ML estimates for materials that may not exist (not first-principles results):

- trigonal MnZn2P2 (manganese zinc phosphide) (space group P-3m1): ML-r2SCAN lowest energy among non-FM spin configurations, referenced to FM -44 meV per magnetic atom